P-6m2 LiPd(0001) deposited on I41md NbP(001); ML-r²SCAN+rVV10; contact potential Vc 0.9 eV
tetragonal Au2AgMg [I-4m2, tetragonal]; ML-r2SCAN meta-GGA; second-order elastic constant C44 49 GPa
Hf3ZrI [C2/m]; ML-r2SCAN meta-GGA; abs. cross section per particle volume (small sphere in water, 400–700 nm) 13 μm²/μm³
orthorhombic Ni5Mn2Sn [Pbam, orthorhombic]; ML-r2SCAN meta-GGA; abs. cross section per particle volume (small sphere in water, 400–700 nm) 16 μm²/μm³
triclinic Ac2Mg2Se5 [P-1, triclinic]; ML-r2SCAN meta-GGA; D_calc 6.0 g/cm3
rhombohedral DyIn31O48 [R-3, rhombohedral]; ML-r²SCANh; volume per atom 13 Å^3/atom
VPt4Zn3 [P4/mmm]; ML-r2SCAN meta-GGA; largest principal plasma frequency 4.6 eV
monoclinic K3PaSn2O6 [C2/m, monoclinic]; ML-r²SCAN+rVV10 shifted to the HSE06 gap; optical constant n at 589 nm 2.1
orthorhombic Sc3Fe5Si9B12 [Immm, orthorhombic]; ML-r2SCAN meta-GGA; ρλ product along the least favorable axis 105 ×10⁻¹⁶ Ω m²
orthorhombic TlEuSbS4 [Pnma, orthorhombic]; ML-r²SCAN+U; T_ord (mean field) 10 K
SnGe3S4 [R3m], at 300 K; ML-r²SCAN+rVV10; thermal diffusivity due to phonons 1.6 mm²/s
orthorhombic La3MnO6 [Cmc21, orthorhombic]; ML-r²SCAN+rVV10; arithmetic mean of the phonon frequencies 278 cm⁻¹
monoclinic ordered CaZn1.5Mg0.5 [Cm, monoclinic]; ML-r2SCAN meta-GGA; mean sound speed 2.7 km/s
monoclinic Ba2NpCeO6 [C2/m, monoclinic]; ML-r²SCAN shifted to the HSE06 gap; direct contribution to the absorption coefficient at 589 nm 0 per μm
tetragonal Ca3LaIn4 [P4/mmm, tetragonal]; ML-r2SCAN meta-GGA; second-order elastic constant C66 34 GPa
Zn2Pt3IrSi4 [P-4m2]; ML-r2SCAN meta-GGA; transverse contraction ratio 0.37
monoclinic ScCrBiRhO6 [P21/c, monoclinic]; ML-HSE06 hybrid DFT; double refraction 0.08
tetragonal SnTiNbPt [P4mm, tetragonal]; ML-r2SCAN meta-GGA; longitudinal speed of sound 4.6 km/s
NiGaPmO4 [Imma]; ML-r²SCAN+U; ΔE to next VB (same spin) 0.15 eV
triclinic SrIrGe6 [P-1, triclinic]; ML-r²SCAN+rVV10; spin-orbit-corrected cohesive energy E_coh 4.3 eV/atom
monoclinic GaAuSe4 [P2/c, monoclinic]; ML-r²SCAN+rVV10; largest principal plasma frequency 0.6 eV
tetragonal HfTiNbCo [P4mm, tetragonal]; ML-r2SCAN meta-GGA; bandwidth of hyperbolic dispersion 0.00 eV
PaTaMn2BiSbO12 [P-1]; ML-r²SCAN+U; vibrational contribution to the free energy at 600 K -55 meV/atom
Na(110)/IrO2(101) interface; ML-r²SCAN+rVV10 (remark: this method failed a lab check); adhesion energy Wad (capped at twice the metal's surface energy) 0.6 J m⁻²